1. InxGa1−xP (x = 0.4375)/AlAs1−xPx (x = 0.8125) heterostructure, coherently strained to (001)-oriented AlAs0.5P0.5: ML-HSE06 + spin-orbit coupling (remark: this method failed a lab check) band offset VBM(In0.4375Ga0.5625P) − VBM(AlAs0.1875P0.8125) 0.5 eV
2. Sr4La2Zn7Sn3Au2 in P1: ML-DFT-r2SCAN bulk modulus B 50 GPa
3. ZrRu4Zn in F-43m: ML-r2SCAN, quasi-harmonic to first order r2SCAN-calculated average linear thermal expansivity at room temperature 8 10⁻⁶/K
4. CsGaTe2 in P21/c, temperature: 300: ML-r2SCAN+rVV10 mean κ_lat at room temperature with no phonon–isotope scattering (r2SCAN phonon BTE) 0.5 W/(m K)
5. Sn3O2F2 (1 0 -1) in P21/m, from the bulk band edges: ML-DFT-HSE06 valence band maximum below the vacuum level 5.3 eV
6. Th5Cu4In in P4/mmm: ML-DFT-r2SCAN free-carrier plasma frequency 4.1 eV
7. amorphous Al36Ba32Hf32 oxide: ML-DFT-r2SCAN (remark: a learned potential made the glass) DC dielectric constant 13
8. Ba3AlAs3 (1 0 0) in Pnma: an ML model of the study of adsorption in HSE06 (starting from r2SCAN's structures) ΔE_ads(CO) at the HSE06 level -0.4 eV
9. monolayer ZrS3 on a Zn(0001) electrode: ML-r2SCAN+rVV10 with HSE06 band edges (remark: this method failed a lab check) Schottky barrier height for electrons 0.1 eV
10. Zr4W5 in I4/mmm: ML-DFT-r2SCAN predicted band gap E_g 0.0 eV
11. a-Si–Al–O–N (35.3 at.% Si, 1.9 at.% Al, 41.4 at.% O and 21.4 at.% N): ML-DFT-r2SCAN (remark: a learned potential made the glass) DC dielectric constant 5.5
12. Mg2SeTe in P3m1, Te vacancy: ML-DD-RSH-CAM (remark: further charges may be stable) acceptor ionization energy (0/1-) 3.3 eV